Compound	Space group	Case	Theory	Remark	Result
MgWO4(110)/Gd2O3(110) interface	-	-	ML-r²SCAN+rVV10	this method failed a lab check	work of interfacial separation 1.94 J m-2
TbBi2O4Br	P4/mmm, tetragonal	lead dopant on a bismuth site	ML-HSE06	further charges may be stable; 4f levels left out	(+1/0) donor level above the valence band 0.33 eV